These calculated values have been blurred a little, so none is exact

wurtzite AlN in P63mc, substitutional C on the N site directly beside the Be_Al substitutional defect by approximate HSE06 -> binding energy (positive if they attract) (Be_Al(-1) + C_N(0) → Be_Al–C_N(-1)) 0.4 eV
HfO2 in P21/c, Ca migration by the interstitial mechanism, monoclinic, charge +2 by approximate HSE06 -> migration enthalpy (within the (-1 0 2) plane) 2.26 eV
zircon-type HfSiO4, complex of P occupying one Si site and a single Si atom replacing Hf at nearest-neighbour separation by approximate HSE06 -> location of ε(+1/0) above the valence band edge 4.88 eV
wurtzite GaN, Cd on Ga's site next to Mn on Ga's site by approximate HSE06 -> transition level above valence band (+1/0) 1.11 eV